Machine-learning estimates, not calculations

{"compound": "MgO", "space_group": "Fm-3m", "system": "P_Mg-V_O pair", "method": "ML-HSE06", "remark": "shallow levels aren't counted", "+2/+1 level relative to the VBM [eV]": 3.29}
{"compound": "α-quartz SiO2", "system": "Zn substituting for Si paired with an extra, interstitial O atom", "method": "surrogate HSE06", "remark": "shallow levels aren't counted", "transition level for +2/+1 relative to the VBM [eV]": 0.17}
{"compound": "hexagonal GaN", "system": "nearest-neighbour configuration of Mn at an interstitial site and Hf on the Ga sublattice", "method": "ML-HSE06", "remark": "shallow levels aren't counted", "+4/+3 thermodynamic level (from VBM) [eV]": 0.07}
{"compound": "wurtzite AlN", "system": "extra N atom between lattice sites and Al at an interstitial site on neighbouring sites", "method": "surrogate HSE06", "remark": "shallow levels aren't counted", "transition level above valence band (+2/0) [eV]": 3.65}
{"compound": "monoclinic ZrO2", "space_group": "P21/c", "system": "Y at a site normally held by Zr in the first coordination shell of substitutional Sn on the Zr site", "method": "estimated HSE06", "remark": "shallow levels aren't counted", "ε(0/-1) referenced to the valence band edge [eV]": 0.66}
{"compound": "monoclinic HfO2", "system": "Be on Hf's site next to interstitial Cr", "method": "surrogate HSE06", "remark": "shallow levels aren't counted", "transition level above valence band (-1/-2) [eV]": 4.46}
{"compound": "cubic ZnTe", "system": "S_Te-Cl_i pair", "method": "estimated HSE06", "remark": "shallow levels aren't counted", "ε(+1/-1) above the valence band maximum [eV]": 0.59}
{"compound": "zircon-type ZrSiO4", "system": "Y on the Zr sublattice next to substitutional In on the Zr site", "method": "surrogate HSE06", "remark": "shallow levels aren't counted", "0/-1 charge-state transition energy above the VBM [eV]": 0.61}